Formula  Method  Remark  Modulus of elasticity [GPa]
amorphous bismuth-tellurium-selenium (13 at.% Bi, 49 at.% Te and 38 at.% Se)  ML-r2SCAN+rVV10  a learned potential made the glass  19.0
amorphous Si68Zn23B9 oxide  ML-r2SCAN+rVV10  a learned potential made the glass  57
melt-quenched amorphous Ta₀.₆₉W₀.₂₅Na₀.₀₆Ox  ML-r2SCAN+rVV10  a learned potential made the glass  67
amorphous Ta22.1Al9O68.8  ML-r2SCAN+rVV10  a learned potential made the glass  96
amorphous germanium-boron-tellurium (18 at.% Ge, 8 at.% B and 74 at.% Te)  ML-r2SCAN+rVV10  a learned potential made the glass  20.2
amorphous Al33.1P4.9O62  ML-r2SCAN+rVV10  a learned potential made the glass  139
amorphous arsenic-tellurium-selenium-sulfur (12 at.% As, 26 at.% Te, 35 at.% Se and 27 at.% S)  ML-r2SCAN+rVV10  a learned potential made the glass  14.7
amorphous germanium-selenium-sulfur (18 at.% Ge, 76 at.% Se and 6 at.% S)  ML-r2SCAN+rVV10  a learned potential made the glass  12.4